BaIn2O4 (space group Fd-3m), 300 K by ML-DFT-r2SCAN => 50% quantile of the κL-weighted phonon frequency distribution 45.8 cm-1
MgMnFe4O8 (space group F-43m), at 300 K by ML-r2SCAN+U => phonon thermal conductivity κph in grains of size 100 nm 7.9 W m-1 K-1
K2SrNpS4 (space group P2/m) by ML-r2SCAN+rVV10 shifted to the HSE06 gap => photovoltaic efficiency limit of a 0.5 μm film from direct optical transitions 7.1 %
MnCoFe4O8 (space group F-43m) by ML-r2SCAN+U and HSE06 => max. longitudinal piezo voltage constant g 5 mV m/N
KTl2BrF2 (space group P2_1/m) by ML-r2SCAN+rVV10 => gap to the next-higher conduction band 0.28 eV
SrCa2SnTe4 (space group Cm) by ML-r2SCAN+rVV10 and r2SCAN => max. coupling kt² 2.23 %
TiHfCuAu (space group P4mm) by ML-DFT-r2SCAN => reflectance (λ = 650 nm) 55.0 %
La18Ga10Sn5IrOs2 (space group P1) by ML-DFT-r2SCAN => volume per atom 28.5 Å³/atom
YGaO3 (space group Pnma), hydrogen in an interstitial position by ML-r2SCAN, against HSE06's band edges => trap depth of the deepest defect level, relative to the nearest band edge 0.85 eV
SrLaGa3O7 (space group Cmm2), 300 K by ML-DFT-r2SCAN => percentage contribution of tunneling to thermal conductivity 38.8
Cr6RhAs2 (space group P-62m) by ML-r2SCAN+rVV10 => spin polarization at EF 14 %
HfMoC2 (space group P4/mmm) by ML-DFT-r2SCAN => imaginary part of the interband dielectric function at 5 eV 11.7
HfVRh4Zn2 (space group P4/mmm) by ML-DFT-r2SCAN => highest spin moment in any atom-centred sphere 1.01 μB
KFrMoSe4 (space group P2_1/m) by ML-r2SCAN+rVV10 => energy separation ΔE to the next valence band 0.015 eV
PrSm3In4S12 (space group Pnma) by ML-DFT-HSE06 (remark: 4f levels left out) => estimated minimum direct band gap 2.15 eV
FeRh6In3 (space group P2_1/m) by ML-DFT-r2SCAN => μ_0M_s 0.080 T
La2PdMn3Al4 (space group P-4m2) by ML-DFT-r2SCAN => solar absorptance of an opaque sample 41.6 %
Ta6CrZr5 (space group Cmmm) by ML-DFT-r2SCAN => best-axis ρλ 9.2 ×10⁻¹⁶ Ω m²
InAsP (P content 93.75%)/ZnSTe (Te content 81.25%) heterojunction, strained to InP (001) by ML-HSE06 with spin–orbit coupling => estimated Eg(ZnS0.1875Te0.8125) 1.84 eV
Sr2BiRuO6 (space group P2_1/c) by ML-r2SCAN shifted to the HSE06 gap => zero-frequency electronic refractive index 2.78
CaCd(PS4)F (space group C2/c), at 300 K by ML-DFT-r2SCAN => heat-capacity-weighted anharmonic linewidth (% of frequency) 6.97
Cu2Sn5 (space group I4/mmm) by ML-DFT-r2SCAN => DOS at EF 0.403 per eV per atom
Mg2ZnBiSb (space group Cmc2_1) by ML-r2SCAN+rVV10 => phonon contribution to the Helmholtz free energy (T = 600 K) -203 meV atom⁻¹
LiSc5Se8 (space group F-43m) by ML-r2SCAN+rVV10 => density-of-states mass md* for holes 3.42 m_0